## amorphous Al41Ga33Ta26 oxide
ML-DFT-r2SCAN results
remark: a learned potential made the glass
predicted energy gap including band tails: 3.86 eV

## a-Si₂₄.₃Al₉.₁Ti₂.₉O₅₄.₈N₈.₉
ML-DFT-r2SCAN results
remark: a learned potential made the glass
predicted energy gap including band tails: 2.49 eV

## a-Si₂₀.₅Sr₁₀.₉Sc₁₀.₅O₃₈.₉N₁₉.₂
ML-DFT-r2SCAN results
remark: a learned potential made the glass
predicted energy gap including band tails: 3.17 eV

## amorphous La57Al37Ga6 oxide
ML-DFT-r2SCAN results
remark: a learned potential made the glass
predicted energy gap including band tails: 4.00 eV

## amorphous Si60Al40 oxynitride with 32% N
ML-DFT-HSE06 results
remark: a learned potential made the glass
predicted energy gap including band tails: 4.57 eV

## a-Mg-Si-Ta-Al-O (cation ratio Mg:Si:Ta:Al = 43:29:17:11)
ML-DFT-r2SCAN results
remark: a learned potential made the glass
predicted energy gap including band tails: 4.12 eV

## amorphous As5Si7S88
ML-DFT-HSE06 results
remark: a learned potential made the glass
predicted energy gap excluding band tails: 3.27 eV

## a-Si₃₂.₉Y₂.₉O₅₂.₇N₁₁.₆
ML-DFT-HSE06 results
remark: a learned potential made the glass
predicted energy gap including band tails: 4.83 eV

## amorphous silicon-antimony-sulfur (12 at.% Si, 15 at.% Sb and 73 at.% S)
ML-r2SCAN+D3 results
remark: a learned potential made the glass
predicted energy gap excluding band tails: 1.97 eV

## amorphous Si-doped Al₂O₃ (17 cation % Si)
ML-DFT-r2SCAN results
remark: a learned potential made the glass
predicted energy gap including band tails: 4.26 eV

## a-Mg-Si-Sc-O (cation ratio Mg:Si:Sc = 46:43:11)
ML-DFT-HSE06 results
remark: a learned potential made the glass
predicted energy gap including band tails: 5.50 eV

## amorphous Si92Sr8 oxide
ML-DFT-r2SCAN results
remark: a learned potential made the glass
predicted energy gap including band tails: 4.56 eV